Surrogate-model predictions

ML-estimated HSE06 gives a Ti–Cd defect pair (Ti_{Ga}–Cd_{Ga}) in β-Ga₂O₃ (#12) a binding energy (positive if they attract) (Fermi level at mid-gap) of 0.62 eV.
estimated HSE06 gives a Sn–P defect pair (Sn_{Ga}–P_{N}) in GaN a binding energy (positive if they attract) (between neutral defects) of -0.06 eV.
ML-predicted HSE06 predicts that a N–C defect pair (Nᵢ–C_{O}) in A-type La₂O₃ (remark: shallow levels aren't counted) has a transition level above valence band (+7/+5) of 1.28 eV.
surrogate HSE06 predicts that a Cu–Br defect pair (Cuᵢ–Br_{Si}) in Si has a binding energy (positive if they attract) (Br_Si(0) + Cu_i(0) → Br_Si–Cu_i(0)) of 1.05 eV.
ML-HSE06 gives a Si–O defect pair (Siᵢ–Oᵢ) in α-quartz O₂Si (#154) (remark: shallow levels aren't counted) a transition level above valence band (+1/0) of 4.26 eV.
estimated HSE06 gives a Sr–Al defect pair (Sr_{Hf}–Al_{Hf}) in monoclinic HfO₂ a binding energy (positive if they attract) (Al_Hf(0) + Sr_Hf(0) → Al_Hf–Sr_Hf(0)) of 1.73 eV.
ML-predicted HSE06 gives a Zn–B defect pair (Zn_{C}–B_{Si}) in 4H-CSi (#186) a binding energy (positive if they attract) (B_Si(-1) + Zn_C(0) → B_Si–Zn_C(-1)) of 1.45 eV.
surrogate r²SCAN gives Iᵢ diffusion in ordered ferroelectric Hf₀.₅Zr₀.₅O₂ (#7) (1- charge state) a migration barrier of 1.09 eV.
ML-predicted HSE06 predicts that a S–La defect pair (S_{O}–La_{Sn}) in rutile O₂Sn has a binding energy (positive if they attract) (Fermi level at mid-gap) of 1.04 eV.
ML-HSE06 predicts that a complex of interstitial vanadium and interstitial Cl in m-O₂Zr has a binding energy (positive if they attract) (Cl_i(0) + vanadium_i(+1) → Cl_i–vanadium_i(+1)) of 0.63 eV.
ML-HSE06 gives a Sn–I defect pair (Sn_{Si}–I_{N}) in β-N₄Si₃ (remark: shallow levels aren't counted) a transition level above valence band (0/-2) of 4.7 eV.
ML-estimated HSE06 gives a Nb–Fe defect pair (Nb_{Al}–Fe_{Al}) in α-Al₂O₃ (remark: shallow levels aren't counted) a transition level below conduction band (+1/0) of 4.01 eV.
surrogate HSE06 predicts that a Zn–Zn defect pair (Zn_{Y}–Zn_{Y}) in bixbyite O₃Y₂ (remark: shallow levels aren't counted) has a transition level above valence band (+1/0) of 0.88 eV.
ML-predicted HSE06 predicts that C migration by the interstitial mechanism in InP (F-43m) (zinc-blende, charge +4) has a migration barrier of 1.81 eV.
ML-HSE06 predicts that Lu on Ga's site next to Si on As's site in zinc-blende GaAs (F-43m) (remark: shallow levels aren't counted) has a transition level below conduction band (0/-1) of 1.14 eV.
ML-predicted HSE06 gives a Sb–K defect pair (Sb_{Al}–K_{Al}) in AlN a binding energy (positive if they attract) (between neutral defects) of 5.8 eV.
ML-HSE06 predicts that a K–C defect pair (K_{Mo}–C_{S}) in 2H-MoS₂ (#194) has a binding energy (positive if they attract) (C_S(0) + K_Mo(-1) → C_S–K_Mo(-1)) of 1.54 eV.
ML-estimated HSE06 predicts that a F–Zn defect pair (Fᵢ–Zn_{O}) in OZn has a binding energy (positive if they attract) (Zn_O(+1) + F_i(-1) → Zn_O–F_i(0)) of 1.49 eV.
ML-predicted HSE06 gives a Li–P defect pair (Liᵢ–P_{Ge}) in Ge a binding energy (positive if they attract) (Fermi level at the conduction band's bottom) of 0.02 eV.
estimated HSE06 gives C on N's site next to Na on B's site in h-BN (P63/mmc) (remark: shallow levels aren't counted) a transition level above valence band (+2/+1) of 0.99 eV.
surrogate HSE06 predicts that a Si–Re defect pair (Si_{Zn}–Re_{Zn}) in sphalerite (SZn) (remark: shallow levels aren't counted) has a transition level below conduction band (+3/+2) of 1.92 eV.
ML-HSE06 gives an Y–Re defect pair (Y_{In}–Re_{In}) in GaInO₄Zn (#10) (atomically ordered alloy) a binding energy (positive if they attract) (between neutral defects) of 0.15 eV.